ordered Hg0.25Cd0.75O (P2/c, No. 13) was studied in ML-DFT-HSE06, where its predicted band gap equals 0.57 eV.